Task: estimate the ML-r²SCAN result for the (010) surface of Mg4PdGa3 [Pmm2].
Answer: work function Φ 3.9 eV

Q: What does ML-r²SCAN give for MgAuSb (001) [#120]?
A: The work function Φ is 4.3 eV.